| formula | space group | system | functional | remark | electron affinity χ [eV] |
|---|---|---|---|---|---|
| Y3TaO7 | Cmcm | (010) surface, from the bulk band edges | ML-r2SCAN | - | 2.46 |
| Sr₂GdNbO₆ (110) surface | I4/m, tetragonal | from the bulk band edges | ML-r2SCAN | - | 1.32 |
| CsAlCl₄ (010) surface | P2₁/c, monoclinic | from the bulk band edges | ML-HSE06 | - | 1.48 |
| CuVO₄ (001) surface | Imma, orthorhombic | from the bulk band edges | ML-HSE06 | - | 7.02 |
| W₃SeO₈ (011) surface | P1̄, triclinic | from the bulk band edges | ML-r²SCAN+rVV10 | - | 5.89 |
| MgSi₃ (011̄1) surface | P3̄, trigonal | from the bulk band edges | ML-r2SCAN | - | 3.92 |
| BeS (112̄0) surface | P3m1, trigonal | from the bulk band edges | ML-HSE06 | - | 2.73 |
| Ca₂BeBiP (101̄) surface | P2₁/m, monoclinic | from the bulk band edges | ML-HSE06 | - | 2.80 |
| ordered Ba₃Sb₁.₅P₀.₅ (010) surface | P2₁/c, monoclinic | from the bulk band edges | ML-r²SCAN+rVV10 | - | 1.86 |
| Ni₂V₃O₈ (110) surface | C2/m, monoclinic | from the bulk band edges | ML-r²SCAN+U | - | 5.16 |
| C15H8Cl5NO | P-1 | (1-10) surface, from the bulk band edges | ML-r2SCAN | - | 3.08 |
| GdGaO₂Se (001) surface | P1̄, triclinic | from the bulk band edges | ML-HSE06 | - | 3.38 |
| SrCa2O3 | Cc | (33-1) surface, from the bulk band edges | ML-r2SCAN | - | 0.12 |
| Dy3InS6 | Cmc21 | (010) surface, from the bulk band edges | ML-r2SCAN | 4f levels left out | 4.62 |
| In₂Ge₂O₇ (110) surface | C2/m, monoclinic | from the bulk band edges | ML-r2SCAN | - | 5.23 |
| WS₃ (100) surface | P1̄, triclinic | from the bulk band edges | ML-HSE06 | - | 4.42 |
| Cu₂GeSeS₂ (010) surface | Cc, monoclinic | from the bulk band edges | ML-r2SCAN | - | 4.81 |
| Ba₇Be₃Zn₁₇P₁₈ (010) surface | P1̄, triclinic | from the bulk band edges | ML-r2SCAN | - | 3.02 |
| Sr₃Mn₂O₈ (011̄5) surface | R3̄m, rhombohedral | from the bulk band edges | ML-r²SCAN+U | - | 3.65 |
| Rb₂Gd₂Co₂Te₃Se₅ (120) surface | P2, monoclinic | from the bulk band edges | ML-HSE06 | - | 3.61 |
| Al7Se10 | R32 | (11-20) surface, from the bulk band edges | ML-r2SCAN | - | 3.58 |
| ZnGeAsP | I212121 | (001) surface, from the bulk band edges | ML-HSE06 | - | 3.92 |
| SnHg2S4 | R-3m | (0001) surface, from the bulk band edges | ML-r²SCAN+rVV10 | - | 5.55 |
| Zn₃Mn₅O₈ (12̄1) surface | P1, triclinic | from the bulk band edges | ML-HSE06 | - | 3.51 |